Machine-learning estimates, not calculations

monoclinic HfO2, vacant Hf site as a nearest neighbour of a vacant Hf site | ML-estimated HSE06 (remark: shallow levels aren't counted) | transition level above valence band (0/-2) 1.73 eV
α-Al2O3, C on O's site next to a vacancy of Al | surrogate HSE06 (remark: shallow levels aren't counted) | transition level for +5/+3 relative to the VBM 1.12 eV